Estimates for ideal, clean interfaces

estimated r2SCAN+rVV10 predicts that hexagonal LaCu₂(101̄1)/tetragonal Nb₄N₅(100) has an ideal work of separation of 2.36 J/m^2. estimated r2SCAN+rVV10 predicts that cubic ScPt₃(100)/cubic LaRu₂(111) has an ideal work of separation of 3.45 J/m^2.